Properties predicted by machine learning for materials that may not exist (not simulated directly).

ML-HSE06 on a learned potential's paths run on Sn2Ge2SeS3 in Pm, Ge migration by the vacancy mechanism, charge: 1, path: the easiest finished: migration barrier = 1.00 eV